Estimates, from a fitted model

Columns: ML-estimated fundamental gap [electronvolts]; ML-estimated nanoindentation hardness [gigapascals]
Cs2K2PbI6 2.95, 0.402
Cd0.97Hg0.03S 2.30, 1.15
Cs2LaSe8 1.73, 1.25
Al3FeO6 2.94, 15.6
K3HoV1.92As0.08O8 3.57, 3.16
InAlS2Se 2.72, 2.73
K4Sn3FeI12 1.51, 0.57
Sr7CN6 1.74, 3.23
K3Bi0.99Ce0.01P2O8 4.07, 2.63
Pr0.5Nd1.5Ir2O7 0.14, 11.0
Cu2SiO2Se 2.31, 4.50
CoTeN 0.68, 9.4
CsNdGeS4 3.29, 2.16
KBi2Br7 2.69, 0.456
Cu3N0.25Cl0.75O0.396 1.87, 1.91
Cs0.94Mn0.06SbTe2 0.58, 0.64
POI 2.88, 1.63
InTe0.3Se0.7 (C2/m) 1.00, 1.27
RbSrF3 10.25, 0.87
LiSm0.8Gd0.2Se2 (R-3m) 2.38, 1.84
Sm2ZrS5 1.65, 3.82
Sb2Pb3S6 1.41, 0.67
CI3.6Br0.4 2.15, 0.84
TiCo0.42Ni0.58O3 2.27, 7.5
Hg0.5Cd0.5Te 0.38, 0.488
Si0.51Ge0.49 1.03, 9.1
Cu2Te2Cl0.8Br1.2O5 (P-4) 2.26, 2.93
Yb0.5Lu0.5V2BiO8 2.68, 5.7
ScOs2FO5 0.60, 8.8
Cs4Nb2Te11 1.09, 1.13
SrAl1.8In0.2C2 (P-3m1) 1.58, 9.5
Na6Se2IO8F 4.56, 1.86